KCuGaF$_6$ (No. 62); ML-r2SCAN+U; elastic tensor component C$_{66}$ 24.9 GPa
Y4Zn3Mn (P4/mmm); ML-r²SCAN; elastic tensor component C$_{66}$ 46.6 GPa
Hf$_2$ZrIn$_4$Ga$_2$ (No. 141); ML-r²SCAN; elastic tensor component C$_{66}$ 62.7 GPa
HgTl$_4$Se$_3$ (No. 31); ML-r2SCAN+rVV10; elastic tensor component C$_{66}$ 6.9 GPa
Hf$_8$MnPd$_3$ (No. 123); ML-r²SCAN; elastic tensor component C$_{66}$ 51.5 GPa
LaAu$_2$Zn$_2$ (No. 139); ML-r²SCAN; elastic tensor component C$_{66}$ 14.4 GPa
antimony oxysulfide (No. 12); ML-r2SCAN+rVV10; elastic tensor component C$_{66}$ 19.7 GPa
Ti$_{11}$H$_7$B$_2$N$_3$O$_7$ (No. 2); ML-r2SCAN+rVV10; elastic tensor component C$_{66}$ 91.2 GPa
IrTaO$_5$ (No. 129); ML-r²SCAN; elastic tensor component C$_{66}$ 96.3 GPa
Ca$_2$TeO$_4$ (No. 15); ML-r²SCAN; elastic tensor component C$_{66}$ 31.2 GPa
Fr$_5$GaO$_4$ (No. 14); ML-r2SCAN+U+rVV10; elastic tensor component C$_{66}$ 9.9 GPa
LiSn$_2$AlTe$_4$ (No. 10); ML-r2SCAN+rVV10; elastic tensor component C$_{66}$ 24.6 GPa
gallium orthovanadate (No. 14); ML-r2SCAN+U; elastic tensor component C$_{66}$ 49.3 GPa
Lu$_2$Cu$_2$Ag (No. 12); ML-r²SCAN; elastic tensor component C$_{66}$ 33.2 GPa
Nd2CoPt3Ge4 (P-4m2); ML-r²SCAN; elastic tensor component C$_{66}$ 36.5 GPa
SmNiP$_3$ (No. 65); ML-r²SCAN; elastic tensor component C$_{66}$ 67.4 GPa